Surrogate-model predictions

Crystal; Space group; System; Functional; Result
HfZrO4; Pc; sodium in place of one hafnium atom paired with substitutional titanium on the hafnium sublattice, an ordered alloy; surrogate HSE06; binding energy at E_F = the conduction band's bottom -0.84 eV
rutile SnO2; P42/mnm; N on O's site next to Ni on Sn's site; ML-estimated HSE06; binding energy at E_F = the valence band's top 2.32 eV
α-quartz SiO2; -; Sr replacing a Si atom paired with a F interstitial; ML-predicted HSE06; binding energy of the neutral pair 2.3 eV
hexagonal GaN; -; hydrogen atom at an interstitial site beside yttrium in place of one gallium atom; ML-HSE06; fixed-charge binding energy for Y_Ga(0) + H_i(+1) → Y_Ga–H_i(+1) 0.54 eV
HfO2; Pca21; sodium on the hafnium site next to scandium substituting for hafnium; ML-HSE06; stabilization energy of the pair in Na_Hf(0) + Sc_Hf(-1) → Na_Hf–Sc_Hf(-1) 0.56 eV
2H-MoS2; -; N-on-S substitution adjacent to the Al-on-Mo substitution; ML-predicted HSE06; binding energy (positive if they attract) (Al_Mo(-2) + N_S(-1) → Al_Mo–N_S(-3)) -0.59 eV
rhombohedral LaAlO3; -; Ca at a site normally held by La paired with a single Cu atom replacing La at nearest-neighbour distance; ML-HSE06; binding energy of the neutral pair 0.52 eV
theta-Al2O3; -; nearest-neighbor pair of an oxygen atom at an interstitial site and interstitial fluorine; ML-predicted HSE06; equilibrium binding energy at the conduction band's bottom -0.34 eV
tungstenite (WS2); P63/mmc; single Zn atom replacing W paired with Nb occupying one W site at nearest-neighbour distance; ML-predicted HSE06; energy lowering upon pairing, Nb_W(-1) + Zn_W(-1) → Nb_W–Zn_W(-2) -0.34 eV
hexagonal La2O3; -; one Sn atom in place of a host La atom and the Sn_La substitutional defect on neighbouring sites; ML-estimated HSE06; E_B (neutral) 1.65 eV
diamond (C); -; nearest-neighbor pair of a N atom at an interstitial site and Ge substituting for C; surrogate HSE06; association energy for Ge_C(0) + N_i(-1) → Ge_C–N_i(-1) 0.27 eV
silicon; -; nearest-neighbor pair of a Cu_i interstitial and gold replacing a silicon atom; ML-predicted HSE06; pair binding energy (Au_Si(0) + Cu_i(+1) → Au_Si–Cu_i(+1)) 0.5 eV
4H-SiC; P63mc; O_C-Na_i complex; ML-HSE06; binding energy evaluated at the conduction band's bottom 1.01 eV
germanium; -; Pt-on-Ge substitution in the first coordination shell of Cd at a site normally held by Ge; estimated HSE06; energy gain upon Cd_Ge(-2) + Pt_Ge(0) → Cd_Ge–Pt_Ge(-2) 0.53 eV
wurtzite AlN; -; nearest-neighbour pair of the Hf_Al substitutional defect and one Cr atom in an interstitial position; ML-predicted HSE06; binding energy associated with Hf_Al(+1) + Cr_i(+3) → Hf_Al–Cr_i(+4) -1.51 eV
sinoite (Si2N2O); -; Hf at a Si site beside As replacing a N atom; ML-predicted HSE06; pair binding energy for a Fermi level at the conduction band's bottom 0.55 eV
zincite (ZnO); -; Cu_Zn substitution next to interstitial N; ML-predicted HSE06; charge-conserving binding energy for Cu_Zn(0) + N_i(+2) → Cu_Zn–N_i(+2) 0.77 eV
InGaZnO4; P2/m; aluminum on the zinc site paired with potassium at a zinc site, an ordered alloy; surrogate HSE06; complex binding energy with E_F at the valence band's top -0.04 eV
2H-WSe2; P63/mmc; nearest-neighbour pair of substitutional P on the Se site and one C atom in place of a host W atom; estimated HSE06; defect-pair binding energy for C_W(0) + P_Se(0) → C_W–P_Se(0) 0.48 eV
cuprite Cu2O; -; interstitial Mn adjacent to N occupying one O site; ML-estimated HSE06; binding energy for N_O(-1) + Mn_i(+1) → N_O–Mn_i(0) 1.14 eV
zinc-blende InP; F-43m; one Li atom in an interstitial position in the first coordination shell of substitutional Cd on the In site; ML-HSE06; binding energy for all-neutral constituents 1.78 eV
h-BN; P63/mmc; N on B's site next to interstitial Na; ML-predicted HSE06; binding energy (positive if they attract) (N_B(+1) + Na_i(+1) → N_B–Na_i(+2)) -1.03 eV
bixbyite In2O3; -; Mo occupying one In site paired with an interstitial Li atom at nearest-neighbour distance; surrogate HSE06; binding energy of the pair in charge state +4 -0.97 eV
zircon (ZrSiO4); -; Cd_Zr-Sr_Si pair; ML-predicted HSE06; binding energy of the -3 complex 0.05 eV
ZB GaAs; -; nearest-neighbor pair of substitutional Ge on the Ga sublattice and a Ga_As substitution; ML-predicted HSE06; binding energy (positive if they attract) (Ga_As(0) + Ge_Ga(+1) → Ga_As–Ge_Ga(+1)) 0.52 eV
fluorite CaF2; -; O_F substitutional defect and substitutional Be on the Ca site side by side; ML-estimated HSE06; complex binding energy for total charge +3 0.78 eV
monoclinic ZrO2; -; nearest-neighbor pair of a Cu atom at an interstitial site and a Nb atom occupying a Zr site; ML-predicted HSE06; binding energy of the pair in charge state 0 0.65 eV
tetragonal SrTiO3; I4/mcm; Al on Ti's site next to C on Ti's site; surrogate HSE06; binding energy when E_F lies at the conduction band's bottom 0.14 eV
wurtzite BeO; -; Cu_i-H_i pair; ML-predicted HSE06; association energy for Cu_i(+1) + H_i(-1) → Cu_i–H_i(0) 1.66 eV
zinc-blende GaSb; -; Na on Ga's site next to Zn on Ga's site; estimated HSE06; binding energy for E_F pinned at mid-gap -0.41 eV
bixbyite Y2O3; -; nearest-neighbour pair of the Ni_i defect and the C-on-O substitution; ML-HSE06; binding energy (positive if they attract) (C_O(0) + Ni_i(0) → C_O–Ni_i(0)) 1.64 eV
rutile GeO2; P42/mnm; Se_O-Be_i pair; ML-predicted HSE06; stabilization energy of the pair in Se_O(+2) + Be_i(+2) → Se_O–Be_i(+4) -0.91 eV